formula & space group & method & remark & estimated band gap [eV] \\
\hline
KSnGeSbTe & P42 & ML-hybrid DFT (HSE06) & - & 1.07 \\
Tl2LaAcSe4 & P2/m & ML-G0W0 with spin-orbit coupling & - & 2.45 \\
KNa$_{2}$P$_{3}$Ru$_{6}$S$_{18}$ & P3m1 & ML-hybrid DFT (HSE06) & - & 2.06 \\
silver(I) selenate & Pnma & ML-GW (G₀W₀@r²SCAN) & - & 2.70 \\
Co$_{3}$Ga$_{2}$Nd & Cmmm & ML-hybrid DFT (HSE06) & 4f levels left out & 0.00 \\
ordered Ti$_{3}$Sn$_{1.5}$Ge$_{0.5}$O$_{10}$ & P2/c & ML-hybrid DFT (HSE06) & - & 3.79 \\
Cd$_{2}$BeCl$_{6}$ & C2/c & ML-hybrid DFT (HSE06) & - & 4.93 \\
Rb3Ag2PdBr9 & P-3m1 & ML-hybrid DFT (HSE06) & - & 0.00 \\
NF$_{3}$·HF & P-1 & ML-hybrid DFT (HSE06) & - & 9.02 \\
Bi3Mg2Sb3O14 & Pnnm & ML-hybrid DFT (HSE06) & - & 3.71 \\
CaPdIO$_{6}$ & P-31c & ML-hybrid DFT (HSE06) & - & 2.27 \\
CaFeScO$_{4}$ & C2/c & ML-hybrid DFT (HSE06) & - & 3.79 \\
Ba$_{2}$BiSbO$_{6}$ & R-3 & ML-GW (G₀W₀@r²SCAN) & - & 3.37 \\
Se4H16N2O8S2Cd & C2/m & ML-hybrid DFT (HSE06) & - & 4.57 \\
Li2S2O5 & P21 & ML-hybrid DFT (HSE06) & - & 5.19 \\
ordered CaIn$_{0.5}$Ga$_{0.5}$GeN$_{3}$ & P1 & ML-DD-r²SCANH with spin-orbit coupling & - & 3.59 \\